At the ML-r²SCAN level, ZnBO2(OH) [P21/c] shows a density of 3.75 g/cc. According to ML-r²SCAN shifted to the HSE06 gap, KLiPu2O4 [Cmcm] has an optical absorption edge at 1 μm⁻¹ (direct transitions only) of 2.16 eV.